Ta2CSe (P3m1) | ML-r²SCAN | Drude plasma frequency: 3.79 eV